compound	symmetry	theory	shear modulus of elasticity [GPa]
Tm5VMn6	Immm, #71	ML-r²SCAN	35.0
Co2ZnAl	P4/mmm	ML-r²SCAN	102
LiGe3AsTe5	R3m	ML-r²SCAN	19.4
Dy6PtP2	P-62m, #189	ML-r²SCAN	37.4
Co2CuGe3	C2/m, #12	ML-LDA	72
NaK7Ag4Cd4Bi8	Cm, #8	ML-r2SCAN+rVV10	13.1
InPtAu6	P21/m	ML-r²SCAN	22.6
ZnIn2Se3O	P1, #1	ML-r2SCAN+rVV10	20.8